an ML model of a learned potential gives non-crystalline GeAsTe (atomic ratio Ge:As:Te = 31:18:51) a mass density of 5.20 g/cc. ML-HSE06 + SOC predicts that the In0.9375Ga0.0625As/In0.25Al0.75Sb interface grown on In0.875Al0.125As(001) (remark: this method failed a lab check) has a ΔEv (In0.9375Ga0.0625As relative to In0.25Al0.75Sb) of -0.46 eV. ML-DFT-r2SCAN predicts that CaGe2 in Cmcm, orthorhombic has a plasma energy ħω_p of 4.90 eV. ML-r2SCAN+rVV10 gives non-crystalline Si24.8B16.5O27N31.7 (remark: a learned potential made the glass) an E_form of -1.73 eV/atom. ML-DFT-r2SCAN gives a dilute Si impurity in Cr in Im-3m, cubic an enthalpy of dissolution of the solute from its elemental form of -0.51 eV. ML-DFT-r2SCAN predicts that CaBi2F8 in C2/m, monoclinic has a formation energy of -2.99 eV/atom. ML-r2SCAN+rVV10 predicts that cubic YSe(100) deposited on cubic RuSi(100) (remark: this method failed a lab check) has a work of separation (WoS) of 2.33 J m-2. ML-DFT-HSE06 predicts that Ba2PaVO6 in Fm-3m has an estimated electronic band gap of 2.71 eV. ML-DFT-r2SCAN gives ZrO2 with a Cr3Mo overlayer (remark: a learned potential made the glass) a work of separation W_sep without relaxation of 3.18 J m-2. ML-r2SCAN+rVV10 predicts that non-crystalline Sn22.4In9.8Ge1.4Si1.4O65 (remark: a learned potential made the glass) has a Young's modulus E of 118 GPa. ML-DFT-r2SCAN gives La2RhSi3 in P6/mmm, hexagonal an electrical resistivity at 300 K of 49 micro-ohm cm. ML-r2SCAN+rVV10 gives RbNa3Ag4Cl16 in P-1, triclinic an estimated electronic band gap of 0.89 eV. ML-r2SCAN+rVV10 predicts that non-crystalline Te28Nb4.6O67.4 (remark: a learned potential made the glass) has a Young's modulus E of 49.7 GPa. ML-r2SCAN+U and HSE06 gives CaMo2(P2O7)2 in C2/c, monoclinic a static k value of 7.5. ML-DFT-r2SCAN gives NiAs in contact with ZnO(000-1) an interface energy of 1.28 J m-2. ML-DFT-r2SCAN predicts that Zr2ZnHg in P4/mmm, tetragonal has a plasma energy ħω_p of 4.02 eV. ML-DFT-r2SCAN gives the (100) surface of AgAuO2 in P21/c (from the bulk band edges) an ionization potential of 5.57 eV. ML-DFT-r2SCAN gives Y3HfZrSc3Rh8 in R32, rhombohedral an estimated electronic band gap of 0.00 eV. an ML model of a learned potential predicts that non-crystalline GeTeO (atomic ratio Ge:Te:O = 39:38:23) has a mass density of 4.80 g/cc. ML-DFT-r2SCAN gives Cu3ZrSe4 in Amm2, orthorhombic an estimated electronic band gap of 0.00 eV. ML-DFT-r2SCAN gives a (20-1)-oriented Sr8NiAu2 surface in C2/m, monoclinic a WF of 2.56 eV. ML-r2SCAN+rVV10 with HSE06 band edges predicts that Cr on Sn's site in Be2SnSiAs4 in I-4 (in the growth that favours it most) (remark: further charges may be stable) has a formation energy (EF = Eg/2) of 1.24 eV. ML-DFT-r2SCAN predicts that Zr3C2As2 in P-3m1, trigonal has a plasma energy ħω_p of 3.40 eV. ML-DFT-r2SCAN gives Rh2Ir3Mo2 in C2/m, monoclinic a formation energy of -0.23 eV/atom. ML-DFT-r2SCAN predicts that a (010)-oriented Ag2SiTe3 surface in Pnma, orthorhombic has a surface energy per unit area of 0.18 J m-2. ML-r2SCAN+rVV10 with HSE06 band edges predicts that an α-Al(111)/perovskite GdScO3(110) stack (remark: this method failed a lab check; 4f levels left out) has a ΦBn of 2.19 eV. ML-DFT-r2SCAN gives a (110)-oriented Mg6Ge2Si surface in Immm, orthorhombic (from the bulk band edges) an ionization potential of 3.27 eV. ML-DFT-r2SCAN gives the (0001) surface of GaNb3N6 in P-3m1 a surface energy per unit area of 0.37 J m-2. ML-DFT-r2SCAN predicts that Tc8BC in P3m1, trigonal has an estimated electronic band gap of 0.00 eV. ML-r2SCAN+rVV10 with HSE06 band edges predicts that potassium on the barium site (KBa) in BaCa5Te6 in C2/m, monoclinic (remark: further charges may be stable) has an ε(0/-1) − Ev of 0.08 eV. ML-PBEsol + SOC gives LuTe3 in Cmcm, orthorhombic an electrical resistivity at 300 K of 21.2 micro-ohm cm. ML-r2SCAN with HSE06 band edges gives Zr2Cu on AlGaN2(10-10) (remark: this method failed a lab check) a ΦBn of 1.49 eV.